Output of a DFT surrogate for real and hypothetical materials:

compound & functional & remark & work of adhesion W$_{ad}$ for rigid separation [J/m2] \\
\hline
interface between crystalline Zr$_{3}$MoC$_{4}$ and amorphous Al$_{2}$O$_{3}$ & ML-r2SCAN & a learned potential made the glass & 1.41 \\
crystalline AlW on amorphous HfO2 with 7 O/nm² between them & ML-r2SCAN & a learned potential made the glass & 3.02 \\